Pm-3n V3Sb(111)/P-3m1 CaZn2As2(10-11) contact by ML-r2SCAN+rVV10 with HSE06 band edges (remark: this method failed a lab check) -> barrier height Φ_Bp 0.44 eV
Ti2Ta2AlN3 (R-3m) by ML-r2SCAN -> mass per unit volume 9.4 g cm⁻³
HoAgGe (P-62m) by ML-r2SCAN -> wavelength of the reflectance dip 573 nm
FrNa2AlS3 (Pmmn) by ML-r2SCAN+rVV10 -> E_CB2 − E_CB1 0.66 eV
Ta6CoSb (Pm-3) by ML-r2SCAN -> CIELAB lightness L* 82.5
NaMnF3 (Pnma) by ML-r2SCAN+U shifted to the HSE06 gap -> refractive index along the c axis at 589 nm 1.46
In3SiHg6Ge2Au18 (R3m) by ML-r2SCAN -> average sound velocity 1.130 km/s
Ti3V4Te2Pb6O25 (P6_3mc) by ML-r2SCAN+U shifted to the HSE06 gap -> long-wavelength birefringence 0.030